Machine-learning estimates, not calculations

Formula & Functional & Remark & Work of separation [J/m²] \\
\hline
Sc(0001) bonded to CaMoO$_4$(001) & ML-r2SCAN+rVV10 & this method failed a lab check: a work of adhesion's change between two substrates & 3.3 \\
3C-Ag(111)/body-centered cubic Ta(100) interface & ML-r2SCAN+rVV10 & - & 2.87 \\
cubic Sc$_4$C$_3$(110)/cubic Cs$_2$SnCl$_6$(110) interface & ML-r2SCAN+rVV10 & - & 1.6 \\
cubic RuAl(110)/cubic HfC(100) interface & ML-r2SCAN+rVV10 & - & 3.11 \\
tetragonal CuAu(101)/3C-Ag(100) interface & ML-r2SCAN+rVV10 & - & 2.33 \\
AlB2-type ThNi$_2$(0001)/rhombohedral RbSmS$_2$(0001) interface & ML-r2SCAN+rVV10 & this method failed a lab check: work of separation & 0.49 \\
Fd-3m HfMo2(110) on P21/m ZrSe3(001) & ML-r2SCAN+rVV10 & this method failed a lab check: work of separation & 3.28 \\
R-3c Zr3O(11-23) on P4/mbm Mo3B2(100) & ML-r2SCAN+rVV10 & - & 4.6 \\